crystal	symmetry	system	functional	remark	result
(110)-oriented ordered InSb₀.₅P₀.₅ surface	I4̄2d, no. 122	from the bulk band edges	ML-HSE06	-	ionization energy 5.13 eV
BCu₃Ni₃Zn₂	P6̄2m, no. 189	-	ML-r²SCAN	-	bulk modulus 176 GPa
NiP₂ScY	P3̄m1, no. 164	-	ML-r²SCAN	-	modulus of rigidity 73 GPa
Al₈GaNi₃	I4mm, no. 107	-	ML-r²SCAN	-	Drude plasma energy ħΩ_p 5.33 eV
ordered OsGe₀.₇₅Si₀.₂₅	P1, no. 1	Os diffusing interstitially, path: the easiest	ML-r2SCAN on a learned potential's paths	-	diffusion barrier 1.06 eV
interface of AlAs₀.₂₅Sb₀.₇₅ with AlAs₀.₃₇₅Sb₀.₆₂₅, coherently strained to (001)-oriented InAs	-	-	ML-HSE06 with spin–orbit coupling	this method failed a lab check	VBM of AlAs₀.₂₅Sb₀.₇₅ relative to AlAs₀.₃₇₅Sb₀.₆₂₅ 0.03 eV
(110)-oriented CoMg₄O₅ surface	P1̄, no. 2	-	ML-r2SCAN+U	-	ionization energy 4.49 eV
NbMo2O6	P42/mnm	-	ML-r²SCAN	-	predicted band-gap energy 0.00 eV
AgTa₈	I4/mmm, no. 139	-	ML-r²SCAN	-	formation enthalpy 0.07 eV atom⁻¹
TlPrS2	R-3m	-	ML-r2SCAN and r2SCAN+rVV10	-	ε∞ 6.70
tetragonal ZnP₂(001)/orthorhombic Pb₃O₄(100)	-	-	ML-r2SCAN+rVV10 with HSE06 band edges	-	VBM of ZnP₂ relative to Pb₃O₄ 0.76 eV
cadmium gallium selenide	I4̄, no. 82	at 300 K	ML-r²SCAN	-	lattice thermal conductivity κ_pure of isotopically pure material 4.9 W/m-K
lithia	Fm3̄m, no. 225	Nd_{Li}, in the growth that favours it most	ML-r2SCAN with HSE06 band edges	further charges may be stable	defect formation enthalpy with the Fermi energy at midgap 2.55 eV
B₈Hf₅Na₄Nb₈Y₅	I4/mmm, no. 139	-	ML-r²SCAN	-	predicted band-gap energy 0.00 eV
non-crystalline Ge₃₀Te₂₂Se₄₈	-	-	ML-r2SCAN+rVV10	a learned potential made the glass	formation energy E_f -0.11 eV atom⁻¹
orthorhombic Bi₂TeO₆(010)/rhombohedral GeTe(112̄0)	-	-	ML-r2SCAN+rVV10 with HSE06 band edges	-	VBM of Bi₂TeO₆ relative to GeTe -2.70 eV
F₄SrZn	Cmc2₁, no. 36	-	ML-HSE06	-	ε∞ 2.18
Ga₂KTe₃Tl	P2/m, no. 10	Br_{Te}, in the growth that favours it most	ML-r2SCAN with HSE06 band edges	further charges may be stable	defect formation enthalpy with the Fermi energy at midgap 0.81 eV
amorphous As49Ga6S45	-	-	ML-r2SCAN+D3	a learned potential made the glass	energy of formation -0.10 eV atom⁻¹
CsNaRuIr3Si2As2	Pmm2	-	ML-r²SCAN	-	bulk modulus 68 GPa
C₂₀H₈F₁₂N₂O₈Ir₂	P1̄, no. 2	-	ML-r2SCAN+rVV10	-	bulk modulus 14.0 GPa
GeO₅Sb₂	Cmc2₁, no. 36	-	ML-r²SCAN	-	ε∞ 4.33
(001)-oriented Be₂Br₄Cl₂Pd surface	C2/m, no. 12	-	ML-r²SCAN	-	ionization energy 6.76 eV
Al₅B₆C₄Cr₅Fe₅	Cm, no. 8	-	ML-r²SCAN	-	formation enthalpy -0.19 eV atom⁻¹